| Crystal | Space group | System | Functional | Remark | Result |
|---|---|---|---|---|---|
| selenium in silver at 500 K | - | - | ML-r2SCAN | - | free energy of segregation to grain boundaries -0.3 eV |
| cubic GaP | F$\bar{4}$3m, #216 | S on the P site (S$_{\mathrm{P}}$), in the growth that favours it most | ML-r2SCAN with HSE06 band edges | further charges may be stable | formation energy with Fermi level in mid gap 0.5 eV |
| orthorhombic Cs$_{4}$HF$_{3}$ | Cmmm, #65 | - | ML-HSE06 | - | predicted band gap 4.4 eV |
| tetragonal CsSrNp$_{2}$O$_{7}$ | P4/mmm, #123 | - | ML-HSE06 | - | electronic permittivity 4.2 |
| CuAl2 on ZnSe(001) | - | - | ML-r2SCAN with HSE06 band edges | this method failed a lab check | electron barrier 0.7 eV |
| InGaSb (6.25% In)/Zn$_{0.5}$Cd$_{0.5}$Se$_{0.6875}$Te$_{0.3125}$ heterojunction, strained to GaSb (001) | - | - | ML-HSE06 with spin–orbit coupling | this method failed a lab check | hole barrier from the first layer into the second 1.1 eV |
| hexagonal La$_{2}$Ga$_{3}$Ni$_{6}$Ge$_{6}$ | P$\bar{6}$m2, #187 | (11$\bar{2}$2) face | ML-r2SCAN | - | work function 4.0 eV |
| rhombohedral Sc$_{3}$Rh$_{4}$Zn | R$\bar{3}$m, #166 | (10$\bar{1}$1) face | ML-r2SCAN | - | surface energy 2.0 J/m² |
| orthorhombic Mn$_{2}$SnS$_{4}$ | Cmmm, #65 | Mn vacancy defect (Vac$_{\mathrm{Mn}}$) | ML-r2SCAN with HSE06 band edges | further charges may be stable | transition level above valence band (0/-1) 0.4 eV |
| tetragonal Hf$_{3}$TcIn$_{2}$ | P4/mmm, #123 | - | ML-r2SCAN | - | bulk modulus 124 GPa |
| tetragonal Ca$_{2}$Ni$_{4}$GaAs$_{3}$ | P$\bar{4}$m2, #115 | - | ML-r2SCAN | - | formation energy -0.7 eV per atom |
| tetragonal UAu$_{2}$Si$_{2}$ | I4/mmm, #139 | - | ML-r2SCAN | - | plasma frequency 2.9 eV |
| orthorhombic Sr$_{2}$Al$_{2}$Se$_{5}$ | Pbca, #61 | native Se interstitial (Se$_{\mathrm{i}}$) | ML-r2SCAN with HSE06 band edges | further charges may be stable | transition level above valence band (+1/0) 0.6 eV |
| Pt3Sn(111) on ZrO2-ended BaZrO3(001) (cubic perovskite structure) | - | - | ML-r2SCAN+rVV10 with HSE06 band edges | - | electron barrier 2.3 eV |
| triclinic Ca$_{4}$HfTi$_{3}$Si$_{4}$S$_{20}$ | P$\bar{1}$, #2 | - | ML-PBE0 | - | static dielectric constant 26 |
| amorphous Al66La28Y6 oxynitride with 21% N | - | - | ML-r2SCAN | a learned potential made the glass | formation energy -2.9 eV/atom |
| Sc$_{0.8}$Pr$_{0.2}$O$_{1.71}$Be$_{0.19}$ in contact with gallium nitride | - | - | ML-r2SCAN with hybrid band edges | a learned potential made the glass; this method failed a lab check; 4f levels left out | electron barrier 1.8 eV |
| cadmium(0001) [P6$_{3}$/mmc] on a barium zinc oxysulfide (110) [Cmcm] substrate, lattice match 2 | - | - | ML-r2SCAN+rVV10 | this method failed a lab check | work of separation 0.9 J/m² |
| Immm Ti3B4(001) on R-3m KErTe2(10-14) | - | - | ML-r2SCAN+rVV10 | this method failed a lab check | work of separation 1.1 J/m² |
| triclinic Ba$_{3}$Bi$_{2}$O$_{6}$ | P$\bar{1}$, #2 | - | ML-r2SCAN | - | formation energy -2.2 eV per atom |
| tetragonal Ca$_{2}$GaGe$_{2}$ | P4/mbm, #127 | (100) face | an ML model of the study of adsorption in HSE06+D4 (starting from r2SCAN's structures) | - | adsorption energy of H by HSE06+D4 -0.5 eV |
| tetragonal Cs$_{2}$RbBr$_{2}$Cl | P4$_{2}$/m, #84 | - | ML-HSE06 | - | electronic permittivity 2.5 |
| triclinic C$_{28}$H$_{29}$NO$_{5}$ | P1, #1 | - | ML-r2SCAN+rVV10 | - | hole mass 14 m_e |
| silica(01$\bar{1}$1) [P3$_{2}$21] on a rubidium bromide (110) [Fm$\bar{3}$m] substrate | - | - | ML-r2SCAN+rVV10 | this method failed a lab check | work of separation 0.7 J/m² |
| tetragonal MgScAlSe$_{4}$ | I4/mmm, #139 | - | ML-HSE06 | - | predicted band gap 1.2 eV |
| trigonal LaAlSi$_{2}$S$_{6}$ | P3, #143 | Si_La + La_Si antisite pair, charge: 0 | ML-r2SCAN+rVV10 | - | energy to exchange two nearby atoms 3.3 eV |
| melt-quenched amorphous Mn$_{36}$Ni$_{55}$Zr$_{9}$ | - | - | ML-r2SCAN | a learned potential made the glass; the modulus is about 15% above a fully relaxed glass's | Young's modulus 117 GPa |
| hexagonal Ti$_{6}$In$_{2}$Ge | P$\bar{6}$2m, #189 | - | ML-r2SCAN | - | bulk modulus 111 GPa |
| diplatinum silicide on In$_{2}$AsP(001) | - | - | ML-r2SCAN | - | interface energy 0.8 J/m² |
| rhombohedral ScPSe$_{3}$ | R$\bar{3}$, #148 | - | ML-r2SCAN+rVV10 | - | predicted band gap 1.3 eV |
| monoclinic C$_{14}$H$_{9}$BrOS | P2$_{1}$, #4 | native Br interstitial (Br$_{\mathrm{i}}$) | ML-HSE06 | further charges may be stable | transition level above valence band (0/-1) 2.3 eV |
| rhombohedral Ba$_{2}$YN$_{2}$F | R$\bar{3}$m, #166 | - | ML-PBEsol | - | shear modulus 35 GPa |